Surrogate-model predictions

ML-predicted r2SCAN+rVV10 gives Sr(0001) with a Sn(110) overlayer a work of separation (WoS) of 1.82 J m-2.
ML-predicted r2SCAN+rVV10 predicts that KSmS2(10-14) with a CuSe2(010) overlayer (remark: this method failed a lab check: work of separation) has a work of separation (WoS) of 0.4 J m-2.